Task: estimate the ML-r2SCAN meta-GGA result for Y8PtZn2 (space group C2/m).
Answer: elastic stiffness constant C13 39 GPa

Task: estimate the ML-r2SCAN+rVV10 result for As3 Si1 Te4 Y8 (space group R-3m, #166).
Answer: crystal binding energy relative to isolated atoms 5.37 eV atom⁻¹

Task: estimate the ML-r2SCAN+rVV10 result for Al10 Ba2 Ra3 S8 Te12 (space group R3, #146).
Answer: density-of-states mass of conduction electrons 0.98 m_0

Q: What does ML-r2SCAN meta-GGA give for F1 P1 Ru1 Sr1 (space group P4/nmm, #129)?
A: The largest principal plasma frequency is 3.08 eV.

Q: What does ML-GW (G₀W₀@r2SCAN) give for bismuth niobate (space group C2/m, #12)?
A: The predicted direct gap E_g,dir with spin-orbit coupling included is 4.20 eV.

Q: What does ML-r2SCAN meta-GGA give for O7 P2 Y1 (space group Pa-3, #205)?
A: The α_s (opaque sample) is 85.0 %.

Q: What does ML-r2SCAN meta-GGA give for La2 O7 Pt2 (space group Fd-3m, #227)?
A: The predicted direct-gap volume deformation potential a_V is -3.11 eV.

Task: estimate the ML-r2SCAN meta-GGA result for Ni4 Y3 Zn2 (space group Amm2, #38).
Answer: Young modulus 90 GPa

Q: What does ML-r2SCAN meta-GGA give for Pd8 Pt2 Si1 (space group C2/m, #12)?
A: The cohesive energy per atom with spin-orbit coupling (SOC) is 4.56 eV atom⁻¹.

Q: What does ML-r2SCAN meta-GGA give for Cu1 K1 Se3 Ti1 (space group Cmcm, #63)?
A: The reflectivity (650 nm) is 38.5 %.

Task: estimate the ML-r2SCAN with HSE06 band edges result for Lu on Si(001) (remark: this method failed a lab check).
Answer: p-type Schottky barrier height 1.07 eV

Q: What does ML-r2SCAN+rVV10 and r2SCAN give for Al1 P3 S6 (space group Cmc2_1, #36)?
A: The energy-harvesting figure of merit FOM_max is 0.40 GPa.